| Formula | Space group | System | Method | Result |
|---|---|---|---|---|
| monoclinic O3 Ra1 Ru1 | P2_1/m | (11-1) face | ML-DFT (r2SCAN) | occupied surface-state energy referenced to the valence band top 0.289 eV |
| CaTa7Mn28Zn7C19 | P-1 | - | ML-DFT (r2SCAN) | ε_2^inter(1.5 eV) 26.5 |
| monoclinic Be1 S2 Se1 Te6 Zn8 | C2/c | - | ML-r2SCAN+rVV10 and r2SCAN | hole–LO-phonon Fröhlich coupling α_h 0.65 |
| monoclinic Ca2 Pd2 Si1 | C2/c | - | ML-DFT (r2SCAN) | ε_2^inter(1.25 eV) 23.9 |